# Approximate values from a learned model

crystal	symmetry	case	theory	remark	result
Ca₂Th₄Al₂Cu₂P	P1	(1̄11) face	ML-r²SCAN	-	work function Φ 3.22 eV
SrGa2Te4	I212121	-	ML-HSE06	-	predicted band gap 1.19 eV
SrZn2SnSb	Pmn21	-	ML-r²SCAN+rVV10	-	shear modulus 19.9 GPa
VC(001) covered by Tl(0001)	-	-	ML-r²SCAN+rVV10	this method failed a lab check	W_sep 1.04 J m⁻²
a-SiO₂/a-HfO₂ (oxide layer: 50% Al + 50% P)	-	-	ML-r²SCAN	a learned potential made the glass; this method failed a lab check; the HfO2 is largely crystalline	threshold voltage shift ΔVth -0.103 V
P4/nmm BaHfN2(001) on P4/nmm CaHI(001)	-	-	ML-r²SCAN+rVV10 with HSE06 band edges	-	valence band offset ΔEv (positive if lower in the substrate) 3.21 eV
Y₄Be₂O	Fd3̄m	(110) face	ML-r²SCAN+rVV10	-	specific surface energy 1.40 J m⁻²
In₀.₁₂₅Al₀.₆₈₇₅Ga₀.₁₈₇₅Sb/In₀.₃₁₂₅Ga₀.₆₈₇₅As heterostructure (substrate: InP(001))	-	-	ML-HSE06+SOC	this method failed a lab check	conduction band offset ΔEc (positive if lower in the first layer) -0.81 eV